Approximate values from a learned model (not simulated directly)

ML-r2SCAN+D3 gives amorphous Se26Sb25S49 (remark: a learned potential made the glass) a formation energy per atom of -0.07 eV atom⁻¹.
ML-r2SCAN+D3 predicts that a-GeSiAsTeSe (atomic ratio Ge:Si:As:Te:Se = 20:7:3:51:19) (remark: a learned potential made the glass) has a formation energy per atom of -0.02 eV atom⁻¹.
ML-r2SCAN+D3 gives a-AsSbTeSe (atomic ratio As:Sb:Te:Se = 10:27:39:24) (remark: a learned potential made the glass) a formation energy per atom of -0.03 eV atom⁻¹.
ML-r²SCAN predicts that a-Sc$_{29}$Si$_{9.2}$O$_{61.8}$ (remark: a learned potential made the glass) has a formation energy per atom of -3.43 eV atom⁻¹.
ML-r²SCAN gives amorphous Ca64Si36 oxynitride with 22% N (remark: a learned potential made the glass) a formation energy per atom of -2.74 eV atom⁻¹.
ML-r²SCAN predicts that a-Si$_{31.9}$Sr$_7$O$_{41.5}$N$_{19.5}$ (remark: a learned potential made the glass) has a formation energy per atom of -2.33 eV atom⁻¹.
ML-r²SCAN predicts that a-Al$_{21.5}$Sc$_{12.9}$Si$_{4.7}$O$_{60.9}$ (remark: a learned potential made the glass) has a formation energy per atom of -3.28 eV atom⁻¹.
ML-r²SCAN predicts that a-Si$_{29.6}$Mg$_7$O$_{57.7}$N$_{5.7}$ (remark: a learned potential made the glass) has a formation energy per atom of -2.71 eV atom⁻¹.